| Formula | Functional | Interface energy E_int [J m⁻²] |
|---|---|---|
| MgCu2/GaAs(110) interface | ML-r²SCAN | 0.6 |
| TiC/Si(111) interface, with segregated Cl | ML-r²SCAN | 0.5 |
| CoAl/CdSe(10-10) interface | ML-r²SCAN | 1.2 |
| LaSi2/diamond(111) interface | ML-r²SCAN | 2.9 |
| YIr/GaSb(110) interface | ML-r²SCAN | -0.2 |
| ZrPt3 on AlAs(001) | ML-r²SCAN | 0.7 |
| ErH2 on ZnSe(001) | ML-r²SCAN | -0.9 |
| AuIn2/Si(001) interface | ML-r²SCAN | 0.9 |